ML-r²SCAN predicts that Y₈Ge₅S (space group I-4) has a bulk resistivity at room temperature of 182 uOhm cm.
ML-r²SCAN gives a neutral N vacancy in Ta4CN (space group P-3m1) (N-rich) a formation enthalpy of 2.91 eV.
ML-r²SCAN with HSE06 band edges gives substitutional C on the O site in Al₂La₄O₉ (space group P2₁/c) (remark: further charges may be stable) a charge-state transition level (0/1−) referenced to the VBM of 3.26 eV.
ML-r²SCAN+rVV10 predicts that Ni₃C(01-12) on an AuSn(0001) substrate (remark: this method failed a lab check) has an ideal work of separation of 3.14 J/m^2.